Neural-network predictions for real and hypothetical materials (not calculations):

Compound, Functional, Remark, Density [g/cm³]
tantalum titanium lanthanum oxide glass (Ta0.64Ti0.27La0.09O2.275), ML-r2SCAN+rVV10, a learned potential made the glass, 6.73
"W-Mo-Co glass (23 at.% Mo and 15 at.% Co, balance W)", ML-r²SCAN, a learned potential made the glass, 15.67
"Se-As-Ge glass (14 at.% As and 3 at.% Ge, balance Se)", ML-r2SCAN+rVV10, a learned potential made the glass, 4.27
"Ge-Te glass (36 at.% Te, balance Ge)", ML-r2SCAN+rVV10, a learned potential made the glass, 5.44
"Te-Ge-As glass (39 at.% Ge and 4 at.% As, balance Te)", ML-r2SCAN+rVV10, a learned potential made the glass, 5.44
Ba-Ta-O glass (cation ratio Ba:Ta = 83:17), ML-r2SCAN+rVV10, a learned potential made the glass, 5.90
"Y-Sb-As glass (24 at.% Sb and 12 at.% As, balance Y)", ML-r2SCAN+rVV10, a learned potential made the glass, 5.28
amorphous Si67Ti33 oxynitride with 41% N, ML-r2SCAN+rVV10, a learned potential made the glass, 3.09
non-crystalline Si₀.₇₃Ta₀.₂₃Ca₀.₀₄O₀.₆₆N₀.₉₅, ML-r2SCAN+rVV10, a learned potential made the glass, 4.54
tantalum germanium hafnium oxide glass (Ta0.66Ge0.22Hf0.12O2.33), ML-r2SCAN+rVV10, a learned potential made the glass, 6.96
Y-Zr-Ti-O glass (cation ratio Y:Zr:Ti = 76:12:12), ML-r2SCAN+rVV10, a learned potential made the glass, 5.08
"Nb-B-W glass (24 at.% B and 2 at.% W, balance Nb)", ML-r²SCAN, a learned potential made the glass, 7.96
Hf-Y-Mg-O glass (cation ratio Hf:Y:Mg = 80:12:8), ML-r2SCAN+rVV10, a learned potential made the glass, 8.68
indium tungsten aluminum gallium oxide glass (In0.72W0.13Al0.09Ga0.06O1.695), ML-r2SCAN+rVV10, a learned potential made the glass, 6.62
"S-Si-Se glass (29 at.% Si and 15 at.% Se, balance S)", ML-r2SCAN+rVV10, a learned potential made the glass, 2.25
aluminum calcium silicon barium oxide glass (Al0.38Ca0.33Si0.24Ba0.05O1.43), ML-r2SCAN+rVV10, a learned potential made the glass, 3.00
amorphous B73Zr27 oxynitride with 90% N, ML-r2SCAN+rVV10, a learned potential made the glass, 3.56
tantalum hafnium magnesium oxide glass (Ta0.41Hf0.3Mg0.29O1.915), ML-r2SCAN+rVV10, a learned potential made the glass, 7.56
aluminum silicon zirconium oxide glass (Al0.75Si0.22Zr0.03O1.625), ML-r2SCAN+rVV10, a learned potential made the glass, 3.06
amorphous Se oxynitride with 32% N, ML-r2SCAN+rVV10, a learned potential made the glass, 4.04
"Te-Zn-As glass (31 at.% Zn and 27 at.% As, balance Te)", ML-r2SCAN+rVV10, a learned potential made the glass, 5.31
tantalum hafnium titanium oxide glass (Ta0.71Hf0.23Ti0.06O2.355), ML-r2SCAN+rVV10, a learned potential made the glass, 7.77
amorphous Ta41B27Sn17Se15 oxide, ML-r2SCAN+rVV10, a learned potential made the glass, 5.67
"Ba-Zr glass (27 at.% Zr, balance Ba)", ML-r²SCAN, a learned potential made the glass, 4.64
tin silicon tungsten oxide glass (Sn0.52Si0.29W0.19O2.19), ML-r2SCAN+rVV10, a learned potential made the glass, 5.17
boron silicon oxide glass (B0.61Si0.39O1.695), ML-r2SCAN+rVV10, a learned potential made the glass, 2.05
amorphous Zn78In15W7 oxide, ML-r2SCAN+rVV10, a learned potential made the glass, 6.08
amorphous Hf62Zr14Ni12Si12 oxide, ML-r2SCAN+rVV10, a learned potential made the glass, 7.79
Si18.7La12.3Zr5.2Al3.6O38N22.3 glass, ML-r2SCAN+rVV10, a learned potential made the glass, 4.54
amorphous Zr56Ni24Cu20, ML-r²SCAN, a learned potential made the glass, 7.32
amorphous In8Sb5Te69Se18, ML-r2SCAN+rVV10, a learned potential made the glass, 5.65
Si-Al-P-O glass (cation ratio Si:Al:P = 81:13:6), ML-r2SCAN+rVV10, a learned potential made the glass, 2.26